Approximate values from a learned model for materials that may not exist:

ML-RPBE predicts that the (100) surface of tetragonal Mg2Ga2Ni5Pt5 [P4/mmm] has an OH adsorption energy (RPBE) of -0.4 eV.

ML-r²SCAN+rVV10 gives amorphous Si54Na37Au9 oxide (remark: a learned potential made the glass) an E of 50 GPa.

ML-r²SCAN predicts that a-Ga36.2Ti4.9O48.3N10.6 (remark: a learned potential made the glass) has a predicted band gap including tail states of 2.6 eV.

ML-r²SCAN+rVV10 with HSE06 band edges predicts that the 1L-ZrS2/Ir(110) interface (remark: this method failed a lab check) has a barrier height ΦBn of 0.7 eV.

ML-r²SCAN gives tetragonal Eu2MoO4(AsO4) [I-4] a plasma frequency of 0.3 eV.

ML-r²SCAN gives HfSiO4 with a Rh3Zn metal gate, with 4.5 interfacial O atoms per nm² (remark: a learned potential made the glass) a rigid work of separation of 1.4 J/m².

ML-r²SCAN+rVV10 gives the Cu(100) (Fm-3m)/Cs2ZrCl6(111) (Fm-3m) interface (remark: this method failed a lab check) a work per unit area to separate the interface into two free surfaces of 0.3 J/m².

ML-r²SCAN gives monoclinic GdSc2AlO6 [C2/m] (temperature: 300) a direction-averaged phonon thermal conductivity of the isotopically pure crystal at 300 K from the Boltzmann transport equation with r2SCAN of 6 W/m-K.